At the ML-r²SCAN level, Cs4Na3Li9Te8 (space group C2/m) shows a ΔHf of -1.22 eV atom⁻¹.
According to ML-r²SCAN, tetragonal SrCu4Sb8 (space group I4/mmm) has a ΔHf of -0.04 eV atom⁻¹.
According to ML-r2SCAN+U+rVV10, trigonal K6Mn3Br14 (space group P3) has a ΔHf of -1.50 eV atom⁻¹.
At the ML-r2SCANh level, trigonal Hg2CdS2Se (space group P3m1) shows a ΔHf of -0.45 eV atom⁻¹.